| compound | symmetry | method | ΔE$_{f}$ [eV per atom] |
|---|---|---|---|
| K$_{3}$In$_{2}$As$_{3}$O$_{12}$ | R$\bar{3}$c | ML-HSE06 hybrid DFT | -1.7 |
| BaHg$_{5}$Pd$_{4}$ | Cmmm | ML-r2SCAN meta-GGA | -0.4 |